{"compound": "amorphous SiAsSeS (atomic ratio Si:As:Se:S = 9:42:23:26)", "method": "ML-r2SCAN+D3", "remark": "a learned potential made the glass", "estimated gap without tail states [eV]": 1.88}
{"compound": "amorphous GeSbSe (atomic ratio Ge:Sb:Se = 29:11:60)", "method": "ML-r2SCAN+D3", "remark": "a learned potential made the glass", "estimated gap without tail states [eV]": 1.62}
{"compound": "amorphous Al–Ta–Si–O (23.2 at.% Al, 9.3 at.% Ta, 3.2 at.% Si and 64.3 at.% O)", "method": "ML-DFT-HSE06", "remark": "a learned potential made the glass", "estimated gap with tail states [eV]": 5.05}
{"compound": "amorphous Si–Mg–Al–O (25 at.% Si, 6.2 at.% Mg, 5.1 at.% Al and 63.8 at.% O)", "method": "ML-DFT-r2SCAN", "remark": "a learned potential made the glass", "estimated gap with tail states [eV]": 4.55}
{"compound": "amorphous Te–La–O (19.2 at.% Te, 17 at.% La and 63.8 at.% O)", "method": "ML-DFT-r2SCAN", "remark": "a learned potential made the glass", "estimated gap with tail states [eV]": 2.89}
{"compound": "amorphous Si–Al–La–O (26.7 at.% Si, 6.6 at.% Al, 1.4 at.% La and 65.3 at.% O)", "method": "ML-DFT-r2SCAN", "remark": "a learned potential made the glass", "estimated gap with tail states [eV]": 4.56}
{"compound": "amorphous Al–Si–La–O (19.6 at.% Al, 15.2 at.% Si, 2.2 at.% La and 63 at.% O)", "method": "ML-DFT-r2SCAN", "remark": "a learned potential made the glass", "estimated gap with tail states [eV]": 4.27}
{"compound": "amorphous Si–Ta–Al–O–N (26.3 at.% Si, 8.4 at.% Ta, 1.8 at.% Al, 38.1 at.% O and 25.4 at.% N)", "method": "ML-DFT-r2SCAN", "remark": "a learned potential made the glass", "estimated gap with tail states [eV]": 2.38}
{"compound": "amorphous Sb15Ge11Se74", "method": "ML-r2SCAN+D3", "remark": "a learned potential made the glass", "estimated gap without tail states [eV]": 1.42}
{"compound": "amorphous SiTeSeS (atomic ratio Si:Te:Se:S = 18:9:55:18)", "method": "ML-r2SCAN+D3", "remark": "a learned potential made the glass", "estimated gap without tail states [eV]": 1.77}
{"compound": "amorphous Ti–Si–O–N (22.9 at.% Ti, 14 at.% Si, 41.6 at.% O and 21.5 at.% N)", "method": "ML-DFT-HSE06", "remark": "a learned potential made the glass", "estimated gap with tail states [eV]": 2.87}
{"compound": "amorphous Ge33Sb5Te48Se14", "method": "ML-DFT-HSE06", "remark": "a learned potential made the glass", "estimated gap without tail states [eV]": 1.34}